Estimates for ideal, clean interfaces

Crystal	Theory	Remark	Work of separation [J/m²]
Bi2O2S(021)/La2O2S(0001) junction	ML-estimated r2SCAN+rVV10	-	0.7
RuSi(110)/P(010) junction	ML-estimated r2SCAN+rVV10	-	1.3
Sn(110)/Ru(10-11) junction	ML-estimated r2SCAN+rVV10	-	3.24
Pnnm InS(010) on P-3m1 Ag2BaS2(10-11)	ML-estimated r2SCAN+rVV10	-	0.63
I4/mmm NbGa3(101) on P63/mmc Pr(0001)	ML-estimated r2SCAN+rVV10	-	2.82
R3m InSe(0001) on Cmcm CaSO4(001)	ML-estimated r2SCAN+rVV10	-	0.23
Fd-3m YPt2(111) on P63/mmc AlTi4N3(0001)	ML-estimated r2SCAN+rVV10	-	4.78
F-43m YNiSb(110) on F-43m ZnTe(110)	ML-estimated r2SCAN+rVV10	-	1.61
CrB4(001)/TaN(10-10) (P-6m2) junction	ML-estimated r2SCAN+rVV10	-	2.82
Ru5Si3(110)/TmIn3(110) junction	ML-estimated r2SCAN+rVV10	-	3.13
R-3m Sr3P2O8(0001) on P-3c1 Mg4Nb2O9(0001)	ML-estimated r2SCAN+rVV10	-	2
Rh(111)/wurtzite CuI(10-10) junction	ML-estimated r2SCAN+rVV10	this method failed a lab check: work of separation	1.81
Cmcm HfSi2(021) on P63/mmc Sr(10-10)	ML-estimated r2SCAN+rVV10	-	1.96
YMg(100)/YRh2(111) junction	ML-estimated r2SCAN+rVV10	-	3.12
FeB(001)/CuSbS2(001) junction	ML-estimated r2SCAN+rVV10	this method failed a lab check: work of separation	1.99
Fe(111)/Nb3B2(111) junction	ML-estimated r2SCAN+rVV10	-	4.68
monoclinic Al2O3(100)/KCl(100) junction	ML-estimated r2SCAN+rVV10	-	0.29
Nb5Ge3(101)/Li(110) junction	ML-estimated r2SCAN+rVV10	-	2
SrGa4(112)/BiSe2(100) junction	ML-estimated r2SCAN+rVV10	this method failed a lab check: work of separation	1.06
Mo3Te4(11-20)/Pd3S(111) junction	ML-estimated r2SCAN+rVV10	-	1.46
LaPb3(111)/wurtzite CuI(10-10) junction	ML-estimated r2SCAN+rVV10	this method failed a lab check: work of separation	0.6
I4/mcm TiSb2(110) on Fd-3m SrPd2(111)	ML-estimated r2SCAN+rVV10	-	2.37
TiSb2(110)/Ru2B3(10-12) junction	ML-estimated r2SCAN+rVV10	-	3.03
Ni3N(11-21)/TaNi2(001) junction	ML-estimated r2SCAN+rVV10	-	4.19
HfMo2(111)/ScPtSb(110) junction	ML-estimated r2SCAN+rVV10	this method failed a lab check: work of separation	3.11
Fm-3m ThP(100) on I4/mcm V5Si3(100)	ML-estimated r2SCAN+rVV10	-	2.8
AuZn(100)/CaTe(100) junction	ML-estimated r2SCAN+rVV10	this method failed a lab check: work of separation	0.93
Cu(001) on Mo5Si3(101) (W5Si3 structure)	ML-estimated r2SCAN+rVV10	this method has passed no lab check, and failed one on pairs that react	3.57
LiGa(110)/LaMg2(110) junction	ML-estimated r2SCAN+rVV10	-	1.64
P42/mnm MoO2(100) on Cmcm YSi(111)	ML-estimated r2SCAN+rVV10	-	2.14
hexagonal CdS(11-20)/PbF2(110) junction	ML-estimated r2SCAN+rVV10	-	0.37
P-3m1 NiTe2(0001) on R-3m Ba2PCl(10-14)	ML-estimated r2SCAN+rVV10	this method failed a lab check: work of separation	0.71